PdTi$_{2}$ (space group I4/mmm), (110) facet / ML-RPBE / adsorption energy of H by RPBE -0.8 eV
Cu$_{6}$Fe$_{18}$Ga$_{3}$In (space group Fmm2), (101) facet / ML-RPBE / adsorption energy of S by RPBE -2.0 eV
Nb$_{2}$TaLa$_{3}$Ge$_{3}$C$_{3}$ (space group R$\bar{3}$m), (10$\bar{1}$1) facet / ML-RPBE / adsorption energy of OH by RPBE -1.6 eV
Cd$_{2}$NbTa$_{3}$O$_{12}$ (space group P$\bar{1}$), (016) facet / ML-RPBE / adsorption energy of H by RPBE 0.0 eV